Sr3Zn4Sn5S14 (No. 15)
functional: ML-DFT (r2SCAN)
largest phonon band gap: 13 1/cm

PbPoS3 (No. 161)
functional: ML-r2SCAN+rVV10
largest phonon band gap: 25 1/cm

RbTl2WF6 (No. 12)
functional: ML-r2SCAN+U
largest phonon band gap: 96 1/cm

ScWO4 (No. 13)
functional: ML-r2SCAN+U
largest phonon band gap: 5 1/cm

AgCd2GaSe4 (I-42m)
functional: ML-r2SCAN+rVV10
largest phonon band gap: 24 1/cm

NiSnS (No. 29)
functional: ML-DFT (r2SCAN)
largest phonon band gap: 17 1/cm

MnIn2F8 (No. 12)
functional: ML-r2SCAN+U
largest phonon band gap: 13 1/cm

NbAl5 (No. 47)
functional: ML-DFT (r2SCAN)
largest phonon band gap: 3 1/cm

In2MnGeO6 (R3)
functional: ML-r2SCAN+U
largest phonon band gap: 15 1/cm

Rb8In7SiAsS18 (No. 8)
functional: ML-r2SCAN+rVV10
largest phonon band gap: 79 1/cm

BaTi6O13 (No. 12)
functional: ML-DFT (r2SCAN)
largest phonon band gap: 5 1/cm

GaSeO4 (I41md)
functional: ML-r2SCAN+U
largest phonon band gap: 37 1/cm